MgCdSe2 (Amm2, No. 38) (for T = 300 K) was studied in ML-r2SCAN+rVV10, where its phonon frequency at which cumulative κ_lat reaches 50% of the total equals 30.7 1/cm.
Within ML-r2SCAN, CsUO2(SO3)Cl (P21/c, No. 14) is found to have a single-crystal elastic constant C13 of 12 GPa.